# Estimates from a network trained on simulations for known or invented materials (not first-principles results)

[ML-DFT (r2SCAN)] Sc₄Ge₂Ir₄PdRh [P31m, #157]: estimated electronic band gap = 0.00 eV
[ML-hybrid DFT (HSE06)] simonite (TlHgAs₃S₆), (011) face, from the bulk band edges: ionization potential (IP) = 5.98 eV